Predictions of a model fitted to DFT for possibly hypothetical materials (not simulated directly):

Calculations on Pna21 ZnCl2(010) on Fm-3m Cu(111) with ML-r2SCAN+rVV10 yield a shortest nearest-neighbour distance across the interface of 2.26 Å.

With ML-r2SCAN+rVV10, we obtain for zinc silicon arsenide (110) with a magnesium oxide (100) overlayer a shortest nearest-neighbour distance across the interface of 2.71 Å.

Calculations on beryllium oxide (10-10) with an YPt3(111) overlayer with ML-r2SCAN+rVV10 yield a shortest nearest-neighbour distance across the interface of 2.26 Å.

Calculations on F-43m BP(111)B on Pbcn Mo2C(111) with ML-r2SCAN+rVV10 yield a shortest nearest-neighbour distance across the interface of 1.72 Å.